Estimates from a network trained on simulations for materials that may not exist (not calculations):

[ML-r2SCAN meta-GGA] LaMgPd [P4/nmm]: minimum principal-axis bare plasma energy ħω_p,min = 3.38 eV
[ML-r2SCAN meta-GGA] NbPd4Ag [Pmmm]: minimum principal-axis bare plasma energy ħω_p,min = 3.63 eV
[ML-r2SCAN meta-GGA] Hf4O3 [I4/mmm]: minimum principal-axis bare plasma energy ħω_p,min = 2.77 eV
[ML-r2SCAN meta-GGA] Ta8Sc8Ge3O11 [Imm2]: minimum principal-axis bare plasma energy ħω_p,min = 0.57 eV
[ML-r2SCAN meta-GGA] Mo5W2V [I4/mmm]: minimum principal-axis bare plasma energy ħω_p,min = 7.39 eV
[ML-r2SCAN meta-GGA] Cu2Pd5Bi [I4/mmm]: minimum principal-axis bare plasma energy ħω_p,min = 3.86 eV
[ML-r2SCAN meta-GGA] Ba3Al6Si3Ni2Ru7 [P3m1]: minimum principal-axis bare plasma energy ħω_p,min = 1.19 eV
[ML-r2SCAN meta-GGA] Al4RhGa2 [Fmmm]: minimum principal-axis bare plasma energy ħω_p,min = 4.66 eV
[ML-r2SCAN+rVV10] Mn3LiS6 [P-3m1]: minimum principal-axis bare plasma energy ħω_p,min = 1.20 eV
[ML-r2SCAN meta-GGA] PtNi2AuZn4 [Pmm2]: minimum principal-axis bare plasma energy ħω_p,min = 5.35 eV
[ML-r2SCAN meta-GGA] AlMgV2 [P4/mmm]: minimum principal-axis bare plasma energy ħω_p,min = 2.13 eV
[ML-r2SCAN meta-GGA] La2AuPt3Ge4 [P-4m2]: minimum principal-axis bare plasma energy ħω_p,min = 3.48 eV
[ML-r2SCAN meta-GGA] AlPd6Hf [P4/mmm]: minimum principal-axis bare plasma energy ħω_p,min = 3.41 eV
[ML-r2SCAN meta-GGA] Au3In10La5Ba4 [P-6m2]: minimum principal-axis bare plasma energy ħω_p,min = 1.43 eV
[ML-r2SCAN meta-GGA] PdMn3Fe2 [P4/mmm]: minimum principal-axis bare plasma energy ħω_p,min = 2.93 eV
[ML-r2SCAN meta-GGA] CuRh2Si [P4/mmm]: minimum principal-axis bare plasma energy ħω_p,min = 4.39 eV